Machine-learning estimates, not calculations

Crystal  Case  Theory  Remark  Result
diamond (carbon)  substitutional lanthanum adjacent to cobalt in an interstitial position (La_{C}–Co_{i})  ML-predicted HSE06  shallow levels aren't counted  trap level E_t − E_v (+/0) 1.84 eV
rhombohedral perovskite lanthanum aluminate  substitutional titanium on the lanthanum site adjacent to copper in an interstitial position (Ti_{La}–Cu_{i})  ML-predicted HSE06  shallow levels aren't counted  trap level E_t − E_v (3+/2+) 2.02 eV